ML-r2SCAN+rVV10 gives AgCdAlSe3 in Cm a hole mass of 0.74 m_e.

ML-r2SCAN+rVV10 gives TlAsO₂F₂ in Cmcm, No. 63 a hole mass of 1.68 m_e.